Surrogate-model predictions

## Cu₂ZnGeS₄(001) on ZnAl₂Te₄(100)
ML-r2SCAN+rVV10 results
work of separation (WoS): 0.28 J/m²